melt-quenched amorphous W18.7Mg17.3O44.8N19.2 / ML-r2SCAN+rVV10 (remark: a learned potential made the glass) / formation energy E_f -2.05 eV per atom
melt-quenched amorphous Nb19.8Pb10.4Ti3.4O66.5 / ML-r2SCAN+rVV10 (remark: a learned potential made the glass) / formation energy E_f -2.60 eV per atom